Properties predicted by machine learning.

BaTe3O8 (space group #15), Ba_i defect
functional: ML-r2SCAN with HSE06 band edges
remark: further charges may be stable
charge-state transition level (0/−) referenced to the VBM: 2.9 eV

In2B4O9 (space group P-1)
functional: ML-DFT-HSE06
optical permittivity ε_opt: 3.1

AlPd7Cu4 (space group P-3m1)
functional: ML-DFT-r2SCAN
formation energy: -0.3 eV per atom

(1 1 -1)-oriented ZrPt2Si surface (space group #15)
functional: an ML model of the study of adsorption in HSE06+D4 (starting from r2SCAN's structures)
ΔE_ads of H (HSE06-D4): -0.7 eV